Estimated by a model fitted to DFT

Compound & Method & Work of separation per unit area [J/m^2] \\
\hline
I$\bar{4}$2d CdSnAs$_{2}$(101)/P3$_{1}$21 BaZnO$_{2}$(10$\bar{1}$0) interface & ML-predicted r2SCAN+rVV10 & 0.98 \\
R$\bar{3}$m RbTmS$_{2}$(0001)/R$\bar{3}$m TlErS$_{2}$(0001) interface & ML-predicted r2SCAN+rVV10 & 0.81 \\